ML-DFT (r2SCAN) predicts that non-crystalline Co71B25Cr4 (remark: a learned potential made the glass) has a per-atom formation energy of 0.03 eV/atom.
ML-DFT (r2SCAN) predicts that Mg2CoFeP2 (Ibam) has a Drude plasma energy ħΩ_p of 1.92 eV.